Read every value below as a machine-learned estimate of what the stated method would give, not as a calculation or measurement. Some random noise has been added.

Here the binding energy (positive if they attract) (between neutral defects) for H on O's site next to interstitial Pd in β-Ga2O3 (C2/m) is given by ML-estimated HSE06 as 3.4 eV.
The short answer is that the ML-estimated HSE06 complex binding energy (energy released on pairing) for neutral defects for the carbon–tin complex (C_{O}–Sn_{Mg}) in cubic MgO (Fm-3m, no. 225) is about 6.43 eV.
Within ML-estimated HSE06, the complex binding energy for neutral pair from neutral constituents (energy released on pairing) for the Sn$_\text{Si}$–Co$_\text{i}$ pair in zircon-type ZrSiO$_4$ comes to about 1.4 eV.
If ML-estimated HSE06 is used for a complex of F at the O position and Ti at the Al position in theta-aluminum(III) oxide, the resulting E_bind (neutral defects, > 0 is attractive) is 0.9 eV.
The ML-estimated HSE06 data give the binding energy (positive if they attract) (between neutral defects) for a Si-for-O substitution next to a Ru-for-Hf substitution in m-hafnia as 3.2 eV.
For a system consisting of a tellurium substitutional on carbon paired with interstitial vanadium in 4H-SiC (P6₃mc, no. 186), the ML-estimated HSE06 binding energy (positive if they attract) (between neutral defects) is -0.6 eV.
Next is a vacancy of O next to interstitial Au in anatase TiO2 (I41/amd), where ML-estimated HSE06 puts the binding energy (positive if they attract) (between neutral defects) at 3.4 eV.
ML-estimated HSE06 puts the binding energy (positive if they attract) (between neutral defects) for a defect pair of W in an interstitial position and a Sn atom occupying a Hf lattice site in monoclinic hafnium oxide at about 1.5 eV.
The ML-estimated HSE06 functional places the association energy (neutral pair from neutral constituents, energy released on pairing) for the vacancy-nickel pair (V_Sb–Ni_i) in zinc-blende GaSb (F-43m) at 2.34 eV.
